Surrogate-model predictions

Compound; Method; Remark; Ideal work of separation [J m⁻²]
W(111) [Pm-3n]/Nb4N5(100) [I4/m] interface; surrogate r2SCAN+rVV10; -; 4.39
interface between Au(111) and ZnF2(110); surrogate r2SCAN+rVV10; this method failed a lab check: a work of adhesion's change between two substrates; 0.47
Sc5Si3(0001) [P63/mcm]/Rb2Se3(110) [Cmc21] interface; surrogate r2SCAN+rVV10; this method failed a lab check: work of separation; 2.89
W(111) [Pm-3n]/Sc2O2S(0001) [P63/mmc] interface; surrogate r2SCAN+rVV10; this method failed a lab check: work of separation; 2.35
R-3c Ga2O3(01-12) on P42/nmc HfO2(100); surrogate r2SCAN+rVV10; -; 2
MnPt(110) [P4/mmm]/TiGa3(101) [I4/mmm] interface; surrogate r2SCAN+rVV10; -; 3.41
Au(111) [Fm-3m]/TiTe2(0001) [P-3m1] interface; surrogate r2SCAN+rVV10; -; 0.79
Fm-3m Pt(100) on Cmcm TaB(111); surrogate r2SCAN+rVV10; -; 5.68
KPrTe2(10-14) [R-3m]/BeTe(110) [F-43m] interface; surrogate r2SCAN+rVV10; -; 0.24
P4/mmm FePt(001) on Pm-3m NdCd(100); surrogate r2SCAN+rVV10; -; 4.44
Y2C3(110) [I-43d]/Pb2ZrTiO6(100) [I4mm] [perovskite (110)] interface; surrogate r2SCAN+rVV10; this method failed a lab check: work of separation; 2.53
I4/mcm Ta2Ni(110) on I41/amd ScPO4(110); surrogate r2SCAN+rVV10; this method failed a lab check: work of separation; 1.67